Approximate values from a learned model for real and hypothetical materials:

[ML-r²SCAN] TiFe in contact with α-Ga₂O₃ (0001): interfacial energy = -2.11 J m-2
[ML-r2SCAN+rVV10 with HSE06 band edges] monolayer ZrSe₃ contacted by Pd (100) (remark: this method failed a lab check): n-SBH = 0.33 eV
[ML-r²SCAN] ThBeAsN [P4/nmm, no. 129]: high-frequency dielectric constant ε_∞ (r2SCAN) = 10.5
[ML-r2SCAN+rVV10] Lu₃ZrO [Pm-3m, no. 221]: modulus of rigidity = 47.2 GPa
[ML-r²SCAN] Hf₃Ba gate on a-SiO₂ (remark: a learned potential made the glass; this method failed a lab check): effective metal work function = 2.82 eV
[ML-r2SCAN+rVV10 with HSE06 band edges] AlSiSe₃ [P-31m, no. 162], Cl substituting for Se (remark: further charges may be stable): (1+/0) level relative to the valence band maximum = 1.95 eV
[ML-HSE] Tl₂LaSbS₄ [C2, no. 5]: ε_∞ = 8.2
[ML-HSE] yttrium cyanamide [C2/m, no. 12], Ag interstitial (remark: further charges may be stable): (1+/0) level relative to the valence band maximum = 2.78 eV
[an ML model of the study of adsorption in HSE06 (starting from r2SCAN's structures)] HoBO₃ [Pnma, no. 62], (100) surface plane: energy of adsorption of OH from the Heyd–Scuseria–Ernzerhof (HSE06) functional = 1.81 eV
[ML-r²SCAN] TiVCu₄In₂ [P4/mmm, no. 123]: modulus of rigidity = 48.9 GPa
[ML-r²SCAN] Li2MgN2H2 [Pbcn], neutral N vacancy, N-rich: E_form = 2.96 eV
[ML-r²SCAN] SrAgAuF₆ [C2, no. 5]: static dielectric constant κ = 8.2
[ML-r²SCAN] TiTaVIr₃Ge₂Bi [Cm, no. 8], for T = 300 K: phonon thermal conductivity of the isotopically pure crystal = 13.2 W m-1 K-1
[ML-r²SCAN] Nb₂AuZn₄Ga₃ [P-4m2, no. 115]: modulus of rigidity = 60 GPa
[ML-r2SCAN+rVV10] R-3m CuGaO2(01-12) on R-3m TlErS2(0001) (remark: this method failed a lab check): work of separation (WoS) = 0.34 J m-2
[ML-r²SCAN] Ca₄ZnIn [C2/c, no. 15], Ca/In site exchange, charge: 0: E_f (close antisite pair) = 1.34 eV